Surrogate-model predictions

[ML-predicted HSE06] alpha-quartz silica (P3221, #154), nearest-neighbor K_{i}–F_{O} pair (remark: shallow levels aren't counted): transition level (0/2-) above E_v = 7.47 eV
[ML-predicted r2SCAN] zinc telluride (ZnTe), S_{i} diffusion, net charge 0: migration barrier = 0.55 eV
[ML-HSE06] rutile (titanium dioxide), nearest-neighbor H_{i}–Sn_{Ti} pair: E_bind (> 0 is attractive) for Fermi level at the host's own trapped hole's level = -0.05 eV
[estimated r2SCAN] LiTaO3 (R3c), Co migration by the interstitial mechanism, rhombohedral, charge +1: migration barrier = 1.42 eV
[estimated HSE06] carbon (C) (Fd-3m, #227), nearest-neighbor O_{i}–Co_{i} pair: E_bind (> 0 is attractive) for Fermi level at the valence band maximum = 1.14 eV
[ML-estimated r2SCAN] zinc blende boron arsenide (F-43m, #216), Cr_{i} diffusion, triply positive: migration barrier = 2.5 eV
[ML-HSE06] c-boron nitride, nearest-neighbor Y_{B}–Mg_{B} pair: E_bind (> 0 is attractive) for Mg_{B}′ + Y_{B}^{×} → (Mg_{B}–Y_{B})′ = 0.04 eV
[ML-HSE06] hafnon (hafnium silicate), nearest-neighbor Sc_{Hf}–Ba_{Si} pair (remark: shallow levels aren't counted): double donor level (2+/+) above E_v = 0.16 eV
[estimated HSE06] zinc blende Si0.5Ge0.5, nearest-neighbor S_{Si}–O_{Si} pair, ordered mixed crystal: E_bind (> 0 is attractive) for O_{Si}′ + S_{Si}^{×} → (O_{Si}–S_{Si})′ = 1.13 eV
[surrogate HSE06] 4H-silicon carbide, nearest-neighbor Na_{Si}–Ge_{Si} pair (remark: shallow levels aren't counted): triple acceptor level (2-/3-) above E_v = 2.06 eV
[surrogate HSE06] beta-gallium(III) oxide (C2/m, #12), nearest-neighbor O_{i}–Cr_{i} pair (remark: shallow levels aren't counted): double donor level (2+/+) above E_v = 2.01 eV
[ML-predicted HSE06] beta-silicon nitride, nearest-neighbor Li_{i}–As_{N} pair: E_bind (> 0 is attractive) for neutral pair from neutral constituents = 0.78 eV
[surrogate HSE06] ordered Hf0.5Zr0.5O2 (Pc, #7), nearest-neighbor V_{Zr}–P_{O} pair, ordered mixed crystal (remark: shallow levels aren't counted): transition level (+/-) above E_v = 2.68 eV
[surrogate HSE06] baddeleyite (zirconium dioxide), vanadium interstitial next to a Ge dopant on a Zr site (remark: shallow levels aren't counted): double acceptor level (-/2-) above E_v = 4.62 eV
[ML-HSE06] α-Al2O3 (R-3c), Ti on Al's site next to interstitial C (remark: shallow levels aren't counted): triple acceptor level (2-/3-) above E_v = 7.36 eV
[estimated HSE06] m-hafnia, nearest-neighbor K_{i}–V_{O} pair: E_bind (> 0 is attractive) for V_{O}^{••} + K_{i}^{•} → (V_{O}–K_{i})^{•••} = 0 eV